Estimated by a model fitted to DFT

Within estimated HSE06, a nearest-neighbor pair of phosphorus replacing a selenium atom and gallium replacing a tungsten atom in bulk 2H-WSe2 is found to have a binding energy when E_F lies at the valence band's top of 0.73 eV.
Fe on Si's site next to Na on Si's site in α-quartz SiO2 was studied in surrogate HSE06, where its binding energy when E_F lies at the valence band's top equals 0.59 eV.
Within surrogate HSE06, Ti on the Si site beside Cd substituting for Si in 4H-SiC is found to have a binding energy, neutral complex from neutral partners of 0.16 eV.
A C atom occupying a Si site beside Bi at a Si site in SiGe, ordered as zinc blende (the real alloy is random) was studied in surrogate HSE06, where its binding energy evaluated at the valence band's top equals 0.2 eV.
C on Si's site next to Pd on Si's site in Si-I was studied in surrogate HSE06, where its complex binding energy with E_F at the valence band's top equals 0.21 eV.
Nb on Si's site next to interstitial Be in β-Si3N4 was studied in ML-estimated HSE06, where its binding energy in the neutral charge state equals 1.44 eV.
Within surrogate HSE06, B at a Mo site next to Mg substituting for Mo in 2H-MoS2 [P63/mmc] is found to have a complex binding energy with E_F at the valence band's top of 1.3 eV.
Within estimated HSE06, La on Sn's site next to P on Sn's site in litharge-type SnO is found to have a complex binding energy with E_F at the conduction band's bottom of 0.53 eV.
An extra, interstitial Cl atom next to a K interstitial in wurtzite GaN was studied in ML-HSE06, where its binding energy of the +2 complex equals -0.11 eV.
The Ti_B substitutional defect in the first coordination shell of Ag occupying one B site in cubic BAs [F-43m] was studied in estimated HSE06, where its binding energy (positive if they attract) (Ag_B(-1) + Ti_B(0) → Ag_B–Ti_B(-1)) equals 0.85 eV.
A nearest-neighbor pair of a Ti atom occupying a Mg site and Se on the O site in MgO [Fm-3m] was studied in surrogate HSE06, where its reaction energy gain for Se_O(0) + Ti_Mg(+2) → Se_O–Ti_Mg(+2) equals 0.52 eV.
Within ML-predicted HSE06, the H_i-Mn_i complex in C [Fd-3m] is found to have a binding energy (attraction positive) for H_i(-1) + Mn_i(+1) → H_i–Mn_i(0) of 3.49 eV.